Estimates, from a fitted model

Columns: ML-estimated band-gap energy [eV]; ML-estimated shear modulus [GPa]
LaYZrSe$_{5}$: 0.9 34.2
MnAlSbTe: 1.4 19.3
P21/m Ba2SiTe2S2: 2.5 15.2
CsAs5S6: 2.3 9.0
CsBa0.95Sr0.05AsS4: 2.9 9.1
monoclinic FeZr$_{2}$(SN)$_{2}$ (C2/m, no. 12): 1.4 55
P21/c P2Te3: 1.3 13.4
tetragonal MgSnP$_{2}$ (I$\bar{4}$2d, no. 122): 1.9 28.3